Approximate values from a learned model for known or invented materials (not simulated directly)

La$_{2}$CuWO$_{6}$ [C2] | ML-r2SCAN shifted to the HSE06 gap | zero-frequency electronic refractive index 2.36
Sm3RuO6 [R-3] | ML-r2SCAN shifted to the HSE06 gap | zero-frequency electronic refractive index 2.14
Cs$_{7}$Co$_{4}$F$_{15}$ [P2$_{1}$/c] | ML-r2SCAN+U shifted to the HSE06 gap | zero-frequency electronic refractive index 1.532
CaIrBr4F2 [R-3] | ML-r2SCAN shifted to the HSE06 gap | zero-frequency electronic refractive index 2.21
Si$_{19}$Te$_{8}$ [R3c] | ML-r2SCAN shifted to the HSE06 gap | zero-frequency electronic refractive index 3.89
LiSrBeO(BO3) [P31c] | ML-r2SCAN shifted to the HSE06 gap | zero-frequency electronic refractive index 1.65
AlPaBr8 [P1] | ML-r2SCAN shifted to the HSE06 gap | zero-frequency electronic refractive index 1.88
Mg$_{2}$ZnMoN$_{4}$ [Pmn2$_{1}$] | ML-r2SCAN shifted to the HSE06 gap | zero-frequency electronic refractive index 2.37
Ca$_{30}$ZnCoO$_{32}$ [P4/mmm] | ML-r2SCAN+U shifted to the HSE06 gap | zero-frequency electronic refractive index 1.80
K$_{2}$Ca$_{2}$In$_{2}$Se$_{4}$S$_{7}$ [P$\bar{1}$] | ML-r2SCAN shifted to the HSE06 gap | zero-frequency electronic refractive index 2.34
Ba$_{2}$AgO$_{3}$Cl [Immm] | ML-r2SCAN shifted to the HSE06 gap | zero-frequency electronic refractive index 2.08
Co$_{2}$FeAsO$_{6}$ [R3] | ML-r2SCAN+U shifted to the HSE06 gap | zero-frequency electronic refractive index 2.24
CuTa$_{3}$O$_{8}$ [Pmma] | ML-r2SCAN shifted to the HSE06 gap | zero-frequency electronic refractive index 2.33
Cs$_{2}$CaPuO$_{6}$ [P1] | ML-r2SCAN shifted to the HSE06 gap + spin-orbit coupling | zero-frequency electronic refractive index 2.01
TlSiF$_{4}$ [P4/mmm] | ML-r2SCAN shifted to the HSE06 gap | zero-frequency electronic refractive index 1.61
LiNpO$_{4}$ [Cmmm] | ML-r2SCAN shifted to the HSE06 gap | zero-frequency electronic refractive index 2.28
Se4H8Ba4MoN2O4Zn [P3121] | ML-r2SCAN+rVV10 shifted to the HSE06 gap | zero-frequency electronic refractive index 2.10
KAg$_{2}$PuCl$_{6}$ [R$\bar{3}$] | ML-r2SCAN+rVV10 shifted to the HSE06 gap | zero-frequency electronic refractive index 1.70
calcium tellurite [P4$_{1}$] | ML-r2SCAN shifted to the HSE06 gap | zero-frequency electronic refractive index 1.86
Tl2UI5 [Pnma] | ML-r2SCAN+U shifted to the HSE06 gap | zero-frequency electronic refractive index 2.25
Cs$_{4}$Sr$_{2}$TiP$_{4}$ [Cmcm] | ML-r2SCAN+rVV10 shifted to the HSE06 gap | zero-frequency electronic refractive index 2.47
BaCrF$_{5}$ [P2$_{1}$/c] | ML-r2SCAN+U shifted to the HSE06 gap | zero-frequency electronic refractive index 1.535
Y2NiAlO6 [P21/c] | ML-r2SCAN+U shifted to the HSE06 gap | zero-frequency electronic refractive index 2.20
GaGeB6Se5 [P-1] | ML-r2SCAN+rVV10 shifted to the HSE06 gap | zero-frequency electronic refractive index 2.64